Rough figures, taken from calculations and perturbed at random

Within approximate HSE06 hybrid DFT, the H interstitial paired with the H interstitial in 2H-WSe2 is found to have an association energy (> 0 is attractive) for Fermi level at the conduction band minimum of 2.44 eV. Within approximate HSE06 hybrid DFT, an oxygen–hafnium divacancy in monoclinic HfO2 (remark: v_Hf–v_O(-4) may not be converged; v_Hf(-4) may not be converged) is found to have an association energy (> 0 is attractive) for Fermi level at the conduction band minimum of -0.17 eV. A Si vacancy paired with P substituting for Si in zircon (ZrSiO4) was studied in approximate HSE06 hybrid DFT (remark: P_Si–v_Si can rearrange into a lower defect; the host may rearrange around v_Si(-1); v_Si can rearrange into a lower defect), where its association energy (> 0 is attractive) for P_Si (q = +1) + V_Si (q = -1) ⇌ (P_Si–V_Si) (q = 0) equals 0.11 eV. Within approximate HSE06 hybrid DFT, the H interstitial paired with the H interstitial in zinc blende BN is found to have an association energy (> 0 is attractive) for neutral defects of 3.5 eV. Within approximate HSE06 hybrid DFT, the H interstitial paired with a C vacancy in 4H-SiC is found to have an association energy (> 0 is attractive) for V_C (q = 0) + H_i (q = -1) ⇌ (V_C–H_i) (q = -1) of 1.55 eV. Si at a substitutional site paired with In at a substitutional site in diamond-cubic Ge was studied in approximate HSE06 hybrid DFT, where its association energy (> 0 is attractive) for Fermi level in the middle of the gap equals 0.11 eV. Within approximate HSE06 hybrid DFT, Si on Ga's site next to a vacancy of As in zinc-blende GaAs in F-43m (remark: Si_Ga–v_As can rearrange into a lower defect; v_As can rearrange into a lower defect) is found to have an association energy (> 0 is attractive) for Si_Ga (q = +1) + V_As (q = +1) ⇌ (Si_Ga–V_As) (q = +2) of -0.27 eV. Within approximate HSE06 hybrid DFT, N substituting for O paired with N substituting for O in hexagonal La2O3 in #164 (remark: the host may rearrange around N_O(+2); a level of N_O–N_O may be missing) is found to have an association energy (> 0 is attractive) for N_O (q = 0) + N_O (q = +2) ⇌ (N_O–N_O) (q = +2) of 3.54 eV.